Surrogate-model predictions

SrSe(100)/CaMg₂N₂(0001) junction
functional: ML-predicted r2SCAN+rVV10
work of separation: 0.57 J/m2

Ta₂GaC(0001)/cubic HfO₂(111) junction
functional: ML-predicted r2SCAN+rVV10
remark: this method failed a lab check: work of separation
work of separation: 1.86 J/m2

Mo₅Si₃(110)/Li₂CN₂(101) junction
functional: ML-predicted r2SCAN+rVV10
remark: this method failed a lab check: work of separation
work of separation: 1.11 J/m2

I4/mmm Bi2O2Te(101) on Pmn21 Cu2CdSiSe4(010)
functional: ML-predicted r2SCAN+rVV10
work of separation: 0.37 J/m2

PtGe₂(010)/SnS(100) junction
functional: ML-predicted r2SCAN+rVV10
remark: this method failed a lab check: work of separation
work of separation: 0.64 J/m2

BaPd(010)/Co₂B(110) junction
functional: ML-predicted r2SCAN+rVV10
work of separation: 2.05 J/m2

RhSi(111)/ThRh₃(111) junction
functional: ML-predicted r2SCAN+rVV10
work of separation: 3.99 J/m2

InNbO₄(010)/CrSBr(001) junction
functional: ML-predicted r2SCAN+rVV10
work of separation: 0.28 J/m2

ZrTe(101̄0)/IrO₂(101) junction
functional: ML-predicted r2SCAN+rVV10
work of separation: 1.7 J/m2

PtSi(011)/Ca₃SiO(110) junction
functional: ML-predicted r2SCAN+rVV10
remark: this method failed a lab check: work of separation
work of separation: 2.07 J/m2

Pm-3m KMgH3(100) on P63mc KSnAs(10-10)
functional: ML-predicted r2SCAN+rVV10
work of separation: 0.44 J/m2

P63/m Nb3Se4(10-10) on Im-3m Ta(100)
functional: ML-predicted r2SCAN+rVV10
work of separation: 2.21 J/m2